Wherever a method is named below, the value is a machine-learned estimate of what it would give, not a calculation or measurement. Some random noise has been added.

The ML-DFT-HSE06 result for the pairing energy (neutral defects, isolated defects minus complex) of an interstitial vanadium atom adjacent to an interstitial vanadium atom in ZnTe is 2.80 eV.
In ML-DFT-HSE06, the binding energy (positive if they attract) (between neutral defects) associated with Se_O–Bi_Si in tetragonal hafnium(IV) silicate (I41/amd) is about 0.8 eV.
The ML-DFT-HSE06 interstitial trapping energy for the defect in germanium (Ge) made by adding a single hafnium interstitial to the Bi4V cluster (remark: all defects neutral) is 0.71 eV.
Checked the ML-DFT-r2SCAN segregation energy (minimum dopant energy over interface sites minus its energy within the semiconductor) for tellurium substituting for Si in the interfacial region of BeAu/Si(100) (remark: an idealized interface) and got -1.5 eV.
Question: For carbon substituting for phosphorus neighboring the boron interstitial in zinc-blende gallium phosphide (F-43m), what is the association energy (neutral pair from neutral constituents, positive means attraction) in ML-DFT-HSE06? Answer: 3.41 eV.
Evaluating the best-site segregation energy (interface minus semiconductor interior) for a substitutional beryllium atom placed at the a-In0.9P0.1O1.6-on-Si(100) interface (remark: an idealized interface; a learned potential made the glass) with ML-DFT-r2SCAN gives about -2.34 eV.
Evaluating the pair binding energy for neutral pair from neutral constituents (positive = bound) for Br at the O position complexed with Mn at an interstitial site (Br_O–Mn_i) in beta-gallium(III) oxide (C2/m, No. 12) with ML-DFT-HSE06 gives -1.3 eV.
The table lists the ML-DFT-HSE06 binding energy (positive if they attract) (between neutral defects) for the complex formed by an interstitial manganese atom and a substitutional oxygen impurity at the sulfur site (Mn(i)–O(S)) in 2H-molybdenum disulfide (No. 194) as 0.6 eV.
